Approximate values: calculated results with some random noise added.

The unrelaxed work of separation obtained with approximate r2SCAN+rVV10 for monolayer WSSe (S side down) on Pt(111) is 1.08 J/m².
Turning to the junction between Ge0.375Si0.625 and Ge, coherently strained to (001)-oriented Si, the approximate HSE06+SOC electron barrier from the first layer into the second amounts to 0.17 eV.
Q: What is the approximate DFT-r2SCAN lowest energy found relative to the nearest pair (charge 0, 3.73 Å apart) for Ba incorporated on the Hf sublattice complexed with the O vacancy (BaHf–VO) in monoclinic HfO2 (P21/c, No. 14)? A: about 2.1 eV.
We consider the junction between the InAs layer and the underlying (001)-oriented GaSb, for which the approximate DFT-r2SCAN valence band offset (InAs less GaSb) is about -0.33 eV.
The table lists the approximate DFT-r2SCAN segregation energy (from the interior of Ge) for substitutional Tl on Ge or Si sites at the Si0.5Ge0.5/Ge(001) interface (0.78 × 10¹⁴ atoms per square centimeter) (remark: the alloy is an ordered stand-in) as about 0.0 eV.
Approximate r2SCAN+rVV10 with HSE06 band edges puts the conduction offset (film less substrate) for the LaAlO3(110) [Pm-3m]/PbTi3O7(100) [P21/m] interface at about 1.97 eV.
Applied to Mg incorporated on the Si sublattice complexed with a Si-on-N antisite defect (MgSi–SiN) in beta-Si3N4, approximate DFT-HSE06 gives the transition level above valence band (-2/-3) as 4.32 eV.
Method: approximate DFT-r2SCAN; property: metastable transition level above valence band (+2/+1); structure: the O vacancy (VO) in quartz (SiO2) (P3221, No. 154); value: about 2.1 eV.
Going by approximate r2SCAN+rVV10 with HSE06 band edges, the conduction offset (film less substrate) for the Te2O5(10-1) [P21]/MoTe2(0001) [P63/mmc] interface should be about -0.97 eV.
Method: approximate r2SCAN (VASP, relaxed); property: segregation energy from the bulk; structure: Se for Si in the film (site 8, with 7 Ti and 3 Si as neighbours) at a contact of amorphous Ti0.50Si0.50 on Si, sample 17; value: about -1.38 eV.
[approximate r2SCAN+rVV10 with HSE06 band edges] The electron barrier for Au(001) on SrMoO4(001) (scheelite structure) is 1.61 eV.
Entry for AlAs on (001) GaAs with N substitution for As at the interface (1.56 × 10¹⁴ atoms per square centimeter): approximate DFT-HSE06 segregation energy (from the interior of AlAs) = -0.02 eV.
Estimated binding energy (positive if they attract) (Ga_Ge(-1) + N_Ge(+1) → Ga_Ge–N_Ge(0)) for Ga on Ge's site next to N on Ge's site in diamond-cubic Ge (Fd-3m) (approximate DFT-HSE06): about 1.3 eV.
